BaZnGa6 in P4/mmm was studied in ML-r²SCAN, where its unscreened plasma frequency equals 5.07 eV. Within ML-r²SCAN, Ba3PdAu in P21/m is found to have an unscreened plasma frequency of 2.06 eV.